Calculated results with some random noise added

We ran approximate HSE06 on one As atom in place of a host Si atom immediately neighbouring an empty O lattice site in α-quartz SiO2 and found that its complex binding energy for total charge 0 is 2.13 eV.
When an O_N substitution next to a vacant nitrogen site in wurtzite AlN is calculated with approximate HSE06, the Fermi-level-dependent binding energy at the conduction band's bottom is 1.16 eV.
We ran approximate HSE06 on mobile interstitial C with charge +4 in HfO2 (monoclinic) and found that its migration barrier (along [0 0 1]) is 1.16 eV.
We ran approximate HSE06 on a nearest-neighbor pair of the B vacancy and C at a B site in zinc-blende BN and found that its E(0/-1) − E_VBM is 1.85 eV.